Estimated by a model fitted to DFT

Formula	Functional	Interfacial work of separation [J/m²]
ZrNi₃(101̄0) grown on Cu₆Sn₅(110)	estimated r2SCAN+rVV10	3.32